{"formula": "rhombohedral Ga4Ti8PdTe8", "sg": "R-3m, No. 166", "xc": "ML-DFT (r2SCAN)", "bulk modulus [GPa]": 55}
{"formula": "trigonal PaKMgCl6", "sg": "P-31c, No. 163", "xc": "ML-hybrid DFT (HSE06)", "estimated band gap [eV]": 2.14}
{"formula": "hexagonal Au6CaSr2(10-10) surface", "sg": "P6/mmm, No. 191", "xc": "ML-DFT-PBEsol", "surface energy [J/m²]": 0.82}
{"formula": "BaxPb1−xHfO3 (x = 0.5)/PbZrO3 heterojunction (substrate: KNbO3(001))", "xc": "an ML model of a dielectric-dependent hybrid+SOC", "remark": "this method failed a lab check", "hole barrier from the first layer into the second [eV]": -0.21}
{"formula": "tetragonal PdSc2Si2(210) surface", "sg": "P4/mbm, No. 127", "xc": "ML-DFT (r2SCAN)", "work function [eV]": 4.04}
{"formula": "tetragonal K3TaO8", "sg": "I-42m, No. 121", "xc": "ML-DFT (r2SCAN)", "bulk modulus [GPa]": 41.5}
{"formula": "monoclinic WThBaN4", "sg": "P2_1/m, No. 11", "xc": "ML-DFT (r2SCAN)", "hole mass [m_e]": 2.60}
{"formula": "LaAl0.5Sc0.5O3/PbTiO3 on PbHf0.75Ti0.25O3(001)", "xc": "an ML model of a dielectric-dependent hybrid+SOC", "remark": "this method failed a lab check", "electron barrier from the first layer into the second [eV]": -2.77}